Rough figures, taken from calculations and perturbed at random

When Be occupying one Si site directly beside Mg occupying one Si site in 4H-SiC is calculated with approximate HSE06 (remark: at or just beyond a band edge in HSE06), the +1/0 level below the conduction band minimum is 3.3 eV.